crystal; method; remark; result
glassy ZnO0.532N0.312; ML-r2SCAN+rVV10; a learned potential made the glass; density 5.34 g/cm³
VRh3/3C-SiC(110) metal-semiconductor junction; ML-r2SCAN with HSE06 band edges; this method failed a lab check; electron barrier 0.75 eV
a-Lu0.8Sn0.2O1.37N0.15 on a gallium nitride substrate; ML-r2SCAN with hybrid band edges; "a learned potential made the glass; this method failed a lab check"; electron barrier 0.41 eV
crystalline IrNi/a-Al2O3 stack; ML-DFT-r2SCAN; "a learned potential made the glass; this method failed a lab check"; effective work function 5.13 eV